Estimates from a network trained on simulations for possibly hypothetical materials (not simulated directly)

ML-DFT (r2SCAN) run on trigonal TlHf3S6 (P-3m1, trigonal) finished: room-temperature resistivity = 129 μΩ cm
ML-DFT (r2SCAN) run on hexagonal LiPdGe (P-6m2, hexagonal) finished: room-temperature resistivity = 16.0 μΩ cm
ML-DFT (r2SCAN) run on trigonal NiAu2Zn3 (P-3m1, trigonal) finished: room-temperature resistivity = 9.3 μΩ cm
ML-DFT (r2SCAN) run on monoclinic MnPtTe4 (C2/m, monoclinic) finished: room-temperature resistivity = 54 μΩ cm
ML-DFT (r2SCAN) run on tetragonal Rb6Sr5Ge9Pt3Rh2 (I4mm, tetragonal) finished: room-temperature resistivity = 91 μΩ cm
ML-PBEsol + spin-orbit coupling run on cubic YFe4Sn2Bi6 (Pa-3, cubic) finished: room-temperature resistivity = 121 μΩ cm
ML-DFT (r2SCAN) run on tetragonal CaCo2Si2 (I4/mmm, tetragonal) finished: room-temperature resistivity = 10.9 μΩ cm
ML-DFT (r2SCAN) run on Be8CuNiPt2 (F-43m) finished: room-temperature resistivity = 14.7 μΩ cm
ML-DFT (r2SCAN) run on rhombohedral ZrZnSb (R-3m, rhombohedral) finished: room-temperature resistivity = 48 μΩ cm
ML-DFT-PBEsol run on cubic Ti4Nb3Bi (Im-3m, cubic) finished: room-temperature resistivity = 78 μΩ cm
ML-DFT (r2SCAN) run on orthorhombic K3SrLaPt3W4 (Cmcm, orthorhombic) finished: room-temperature resistivity = 51 μΩ cm
ML-DFT (r2SCAN) run on orthorhombic TiP2 (Pnma, orthorhombic) finished: room-temperature resistivity = 47 μΩ cm
ML-DFT-PBEsol run on FeNi (Pmma) finished: room-temperature resistivity = 2.96 μΩ cm
ML-DFT (r2SCAN) run on BaNi2Ga (R-3m) finished: room-temperature resistivity = 20.7 μΩ cm
ML-DFT-PBEsol run on orthorhombic Ta4GaC2 (Cmcm, orthorhombic) finished: room-temperature resistivity = 40.6 μΩ cm
ML-DFT (r2SCAN) run on hexagonal Hf2NS (P6_3/mmc, hexagonal) finished: room-temperature resistivity = 29.0 μΩ cm
ML-DFT (r2SCAN) run on monoclinic Nb7V4Si2B2 (P2/m, monoclinic) finished: room-temperature resistivity = 64 μΩ cm
ML-DFT (r2SCAN) run on hexagonal Ta3Nb3FeSe8 (P-6, hexagonal) finished: room-temperature resistivity = 160 μΩ cm
ML-DFT (r2SCAN) run on PaScTc2 (Fm-3m) finished: room-temperature resistivity = 18.4 μΩ cm
ML-DFT-PBEsol run on tetragonal Ba2SrAlO (P4/mmm, tetragonal) finished: room-temperature resistivity = 64 μΩ cm
ML-DFT-PBEsol run on BaSn2 (Fd-3m) finished: room-temperature resistivity = 42.4 μΩ cm
ML-DFT (r2SCAN) run on monoclinic La8RuGe2 (C2/m, monoclinic) finished: room-temperature resistivity = 237 μΩ cm
ML-DFT (r2SCAN) run on La6Pr3Pd4Pt6 (R3m) finished: room-temperature resistivity = 82 μΩ cm
ML-DFT (r2SCAN) run on SrPtGe2 (Immm) finished: room-temperature resistivity = 35.2 μΩ cm
ML-PBEsol + spin-orbit coupling run on Si3BiTe2 (Immm) finished: room-temperature resistivity = 24.6 μΩ cm
ML-DFT (r2SCAN) run on rhombohedral Mg2AuB2 (R-3m, rhombohedral) finished: room-temperature resistivity = 9.8 μΩ cm
ML-DFT (r2SCAN) run on Hf3InC2 (P63/mmc) finished: room-temperature resistivity = 16.2 μΩ cm
ML-DFT (r2SCAN) run on Sr2Pd6N (Fm-3m) finished: room-temperature resistivity = 35.8 μΩ cm
ML-DFT (r2SCAN) run on triclinic Y8Zr2Cu15Pd15 (P1, triclinic) finished: room-temperature resistivity = 26.5 μΩ cm
ML-DFT (r2SCAN) run on hexagonal LuNiZr (P-62m, hexagonal) finished: room-temperature resistivity = 88 μΩ cm
ML-PBEsol + spin-orbit coupling run on hexagonal RePd3 (P-6m2, hexagonal) finished: room-temperature resistivity = 18.8 μΩ cm
ML-DFT (r2SCAN) run on orthorhombic Mg4Co (Ibam, orthorhombic) finished: room-temperature resistivity = 17.6 μΩ cm